Throughout this document, values are a machine-learned model's estimates of what the named functional would produce, not calculations or measurements. Some random noise has been added.

The estimated r2SCAN data give the interface segregation energy (lowest-energy interface site minus semiconductor bulk site) for an interface between Li and Ge(111) containing Mg substituting for Ge (remark: an idealized interface) as -1.5 eV.
In estimated HSE06, the capture energy (drop in energy on adding one neutral interstitial to the neutral cluster) associated with silicon containing Ta at an interstitial site attached to a vacancy with three Bi on neighbouring lattice sites is 1.09 eV.
The estimated HSE06 value of the total neutral-cluster binding energy for the vacancy-dopant cluster ZnN2V in germanium is 4.37 eV.
Estimated HSE06 puts the binding energy for one H atom in place of a host Si atom as a nearest neighbour of an interstitial Li atom in Si (remark: all defects neutral) at 1.74 eV.
Method: estimated r2SCAN; property: segregation energy (final minus initial energy as the dopant leaves the semiconductor interior for the best interface site); structure: the Au/Ge(111) heterointerface hosting the Fe interstitial (remark: an idealized interface); value: -1.5 eV.
Q: What is the estimated r2SCAN segregation energy for the PtAl2 (relaxed from COD 9009032)/Ge(001) interface with substitutional Al (remark: an idealized interface)? A: -0.7 eV.
If you need the pair binding energy (neutral charge states, negative if unbound) for Sr on the C sublattice next to an interstitial vanadium atom in C, estimated HSE06 gives 7.12 eV.
Density functional theory with estimated HSE06 puts the defect binding energy (pair and separate parts all uncharged, positive means bound) for a defect pair in Si with the S interstitial next to interstitial Ta at about 0.9 eV.
Next is a single S atom replacing As adjacent to the Sb_Ga substitutional defect in In0.5Ga0.5As, with In and Ga in alternate (001) planes (the real alloy is mostly random), where estimated HSE06 puts the pair dissociation energy (energy needed to split the neutral pair into isolated neutral defects) at about 1.31 eV.
With the estimated HSE06 functional, the neutral complex binding energy for SiGe containing a single Zn atom replacing Si and the Ta_i defect as nearest neighbours works out to 1.34 eV.
As for Al(001) bonded to cubic perovskite-type SrVO3(110) with an amount of N equivalent to 0.94 ML in between (remark: not checked against measurements), the relaxed work of separation (cost per unit area of detaching the film, with the impurity on the more favourable face) with estimated r2SCAN comes out at 1.7 J/m2.
With the estimated HSE06 functional, the binding energy (drop in energy from two distant neutral defects to one neutral pair) for the first-neighbour pair formed by Sn occupying one Mg site and C on the O sublattice in MgO works out to about 6.6 eV.
Result for the first-neighbour pair formed by Ge at a site normally held by Si and Be substituting for Si in Si (Fd-3m), estimated HSE06 level, pair dissociation energy (energy needed to split the neutral pair into isolated neutral defects): 0.3 eV.
The value we adopt for the estimated HSE06 pair binding energy (energy of the isolated neutral defects minus that of the neutral pair) of the Br_Ge substitutional defect next to a substitutional Ni atom in germanium is 1.54 eV.
Evaluating the binding energy for the nearest-neighbour configuration of Bi at a site normally held by Ge and interstitial Sc in SiGe (remark: all defects neutral) with estimated HSE06 gives 0.43 eV.
